# Learned estimates of DFT results for materials that may not exist (not simulated directly)

orthorhombic Cu7ZnMn16Sb16 [Pca21, orthorhombic]
functional: ML-DFT-r2SCAN
magnetic energy difference ΔE = E_other − EFM (lowest-energy other order): -36 meV per magnetic atom